Estimates for ideal, clean interfaces

Q: What does ML-r2SCAN+rVV10 give for tetragonal zirconium silicon selenide (001) on tetragonal dimolybdenum boride (101)?
A: The interface separation energy is 1.88 J m⁻².

Q: What does ML-r2SCAN+rVV10 give for fcc copper(111) on rosiaite-type lead metaantimonate (11-20) (remark: this method failed a lab check: work of separation)?
A: The interface separation energy is 1.42 J m⁻².

Task: estimate the ML-r2SCAN+rVV10 result for cubic LaZn(110) on tetragonal tantalum arsenide (103).
Answer: interface separation energy 2.16 J m⁻²

Task: estimate the ML-r2SCAN+rVV10 result for Fd-3m YNi2(111) on Fm-3m CdF2(111) (remark: this method failed a lab check: work of separation).
Answer: interface separation energy 2.22 J m⁻²

Task: estimate the ML-r2SCAN+rVV10 result for Cmc21 ZrGeTe4(010) on P4/nmm SnO(001).
Answer: interface separation energy 0.25 J m⁻²

Q: What does ML-r2SCAN+rVV10 give for fcc aluminum(100) on h-YInO3(10-10) (remark: this method failed a lab check: work of separation)?
A: The interface separation energy is 1.73 J m⁻².

Task: estimate the ML-r2SCAN+rVV10 result for F-43m InAs(100) on F-43m GaSb(100).
Answer: interface separation energy 1.87 J m⁻²

Q: What does ML-r2SCAN+rVV10 give for fluorite-type PtIn2(111) on hexagonal SrP(10-10) (remark: this method failed a lab check: work of separation)?
A: The interface separation energy is 1.38 J m⁻².